Machine-learning estimates, not calculations

ML-predicted r2SCAN+rVV10 predicts that R-3m PdCoO2 (0001)/P-3m1 Co2AlSi2 (0001) has a work of separation of 5.05 J/m².
ML-predicted r2SCAN+rVV10 predicts that Fd-3m PrPt2 (100)/I4/mmm K2HgO2 (001) (remark: this method failed a lab check: work of separation) has a work of separation of 1.3 J/m².
ML-predicted r2SCAN+rVV10 predicts that P4/nmm SnO(001) on Fm-3m PbSe(111) has a work of separation of 0.29 J/m².
ML-predicted r2SCAN+rVV10 predicts that R-3 Pd20Te7 (01-12)/Pm-3m HfIr3 (100) has a work of separation of 3.96 J/m².
ML-predicted r2SCAN+rVV10 gives P63/mmc Tb(0001) on Fm-3m RbBr(100) (remark: this method failed a lab check: work of separation) a work of separation of 0.31 J/m².
ML-predicted r2SCAN+rVV10 gives P6_3/mmc Ti3SiC2 (0001)/Fm-3m Co2FeAl (110) a work of separation of 4.7 J/m².
ML-predicted r2SCAN+rVV10 gives Fm-3m CoSi2(111) on Pnnm Pd2B(010) a work of separation of 2.61 J/m².
ML-predicted r2SCAN+rVV10 predicts that Pm-3m TiRu (111)/P6_3/mmc Sm (0001) has a work of separation of 3.89 J/m².